Approximate values: calculated results with some random noise added.

According to approximate hybrid DFT (HSE06), the 3D migration barrier for C interstitial migration in corundum Al₂O₃ (R3̄c, #167, q = +4) (remark: r2SCAN's barrier changed by +0.65 eV from the smaller supercell to the larger, so it may not be converged in the cell's size) equals about 3.93 eV.
In the approximate DFT (r2SCAN) description of Te-vacancy-assisted migration of Te-site As in zinc-blende CdTe (F4̄3m, #216, q = +1), the 3D migration barrier is 1.73 eV.
The value we adopt for the approximate hybrid DFT (HSE06) migration energy in the (0 0 1) plane of Zn migration by the interstitial mechanism in InGaAs2 (P-4m2, ordered zinc-blende, charge +2) is 0.45 eV.
Applied to Sn migration by the vacancy mechanism in Ta (Im-3m, bcc, on Ta's site, paired with a vacancy of Ta), approximate DFT (r2SCAN) gives the 3D migration barrier as 0.92 eV.
Evaluating the migration energy in the (0 0 1) plane for N-vacancy-assisted migration of N-site O in hexagonal BN (P6₃/mmc, #194, q = +2) (remark: The guest and the vacancy have formal charges of one sign, so they may repel, and be kept together only by the definition; At the highest saddle the closed shell isn't the lowest electronic state) with approximate hybrid DFT (HSE06) gives about 6.6 eV.
The approximate hybrid DFT (HSE06) result for the 3D migration barrier of Te-vacancy-assisted migration of Te-site As in zinc-blende CdTe (F4̄3m, #216, q = +1) is about 1.36 eV.
The 3D migration barrier for Mo interstitial migration in tetragonal SrTiO₃ (I4/mcm, #140, q = +6) (remark: In r2SCAN a form with the displaced host atom further from the guest, or the host further rearranged, lies up to 0.1 eV below the lowest compact form), according to approximate DFT (r2SCAN), is about 3.1 eV.
The approximate DFT (r2SCAN) number for the 3D migration barrier of He interstitial migration in zinc-blende ZnSe (F4̄3m, #216, q = 0) is about 0.17 eV.
As for In migration by the interstitial mechanism in Cu2O (Pn-3m, cuprite, charge +1), the 3D migration barrier with approximate hybrid DFT (HSE06) comes out at 0.71 eV.
Entry for Ti interstitial migration in rhombohedral LaAlO₃ (R3̄c, #167, q = +4) (remark: In r2SCAN a form with the displaced host atom further from the guest, or the host further rearranged, lies up to 0.3 eV below the lowest compact form): approximate hybrid DFT (HSE06) 3D migration barrier = about 2.77 eV.
The 3D migration barrier obtained with approximate DFT (r2SCAN) for O-vacancy-assisted migration of O-site C in tetragonal SrTiO₃ (I4/mcm, #140, q = 0) is 2.0 eV.
